| crystal | space group | system | method | result |
|---|---|---|---|---|
| SnEr₃C₂ | Pmmn, orthorhombic | (010) facet | ML-r²SCAN | work function 4.05 eV |
| RaCr2Zr2 | I4/mmm | (101) surface | ML-r²SCAN | work function 2.81 eV |
| ZnPaC₂ | P3, trigonal | - | ML-r2SCAN, quasi-harmonic to first order | mean linear thermal expansion at 300 K by r2SCAN 7.7 10⁻⁶/K |
| PtCaNd₂O₆ | P2₁/c, monoclinic | (011) facet | an ML model of the study of adsorption in HSE06 (starting from r2SCAN's structures) | adsorption energy of H by HSE06 -0.57 eV |
| SrAs₂O₄ | C2/m, monoclinic | (111) facet | ML-r²SCAN | surface energy 0.21 J/m² |
| Gd3Nb8N7O12 | Fddd | - | ML-r²SCAN | formation energy -2.42 eV per atom |
| GaSi₂SnS₆ | R32, rhombohedral | - | ML-r2SCAN+rVV10 | static dielectric constant 15.8 |
| Pd₄Rh | R3̄m, rhombohedral | (011̄8) facet | ML-r²SCAN | work function 5.01 eV |